Machine-learning estimates for materials that may not exist

When AlN12W4Y3 [R-3] (temperature: 300) is calculated with ML-r2SCAN meta-GGA, the isotopically pure average lattice thermal conductivity at room temperature (r2SCAN, BTE) is 5.8 W/mK.
When mercurous tungstate (Hg2WO4) [C2/c] (T = 300 K) is calculated with ML-r2SCAN meta-GGA, the lattice thermal conductivity without isotope scattering is 2.00 W/mK.
When TlTmS2 [P63/mmc] is calculated with ML-r²SCAN+rVV10, the isotopically pure average lattice thermal conductivity at room temperature (r2SCAN, BTE) is 2.09 W/mK.
When CeV2O7 [Pa-3] (at 300 K) is calculated with ML-r²SCAN+U, the lattice thermal conductivity without isotope scattering is 1.39 W/mK.
We ran ML-r²SCAN+U on barium nickel fluoride (BaNiF4) [Cmc21] (T = 300 K) and found that its lattice thermal conductivity without isotope scattering is 1.47 W/mK.
We ran ML-r²SCAN+rVV10 on GeSc2Te4 [R-3m] (T = 300 K) and found that its lattice thermal conductivity without isotope scattering is 2.25 W/mK.
When Ca2Ge2O10SnTi [P-1] is calculated with ML-r2SCAN meta-GGA, the isotopically pure average lattice thermal conductivity at room temperature (r2SCAN, BTE) is 3.08 W/mK.
We ran ML-r²SCAN+U on Ca2Ge3O8 [C2/m] (T = 300 K) and found that its lattice thermal conductivity without isotope scattering is 8.2 W/mK.
When AgCr4FeS8 [F-43m] (T = 300 K) is calculated with ML-r2SCAN meta-GGA, the lattice thermal conductivity without isotope scattering is 8.7 W/mK.
When MgNiTe2 [I-42d] is calculated with ML-r2SCAN meta-GGA, the isotopically pure average lattice thermal conductivity at room temperature (r2SCAN, BTE) is 6.2 W/mK.
When As2BaGaLi [C2/m] is calculated with ML-r²SCAN+rVV10, the isotopically pure average lattice thermal conductivity at room temperature (r2SCAN, BTE) is 2.69 W/mK.
When Al4AsP3 [Amm2] is calculated with ML-r2SCAN meta-GGA, the isotopically pure average lattice thermal conductivity at room temperature (r2SCAN, BTE) is 53 W/mK.
When MnInAlSe4 [I-4] (at 300 K) is calculated with ML-r2SCAN meta-GGA, the lattice thermal conductivity without isotope scattering is 5.3 W/mK.
We ran ML-r2SCAN meta-GGA on RbHoO2 [P21/c] (at 300 K) and found that its lattice thermal conductivity without isotope scattering is 3.3 W/mK.
We ran ML-r²SCAN+rVV10 on Cs3Sr8In2BiAs8 [P-1] (temperature: 300) and found that its isotopically pure average lattice thermal conductivity at room temperature (r2SCAN, BTE) is 0.66 W/mK.
We ran ML-r2SCAN meta-GGA on Ba4O10Ti3 [I4/mmm] and found that its isotopically pure average lattice thermal conductivity at room temperature (r2SCAN, BTE) is 3.9 W/mK.